ML-r2SCAN+rVV10 predicts that Cu3Au(111) on La-ended La2SiO5(010) (X1 oxyorthosilicate structure) (remark: this method failed a lab check) has a contact angle of 118 degrees.